{"compound": "InN(11-20) (P63mc) with a LaMg3(100) (Fm-3m) overlayer", "method": "ML-r2SCAN+rVV10", "interface dipole barrier [eV]": -1.23}
{"compound": "KBr(100) (Fm-3m) with a Ba3V2O8(01-12) (R-3m) overlayer, lattice match 2", "method": "ML-r2SCAN+rVV10", "interface dipole barrier [eV]": -0.30}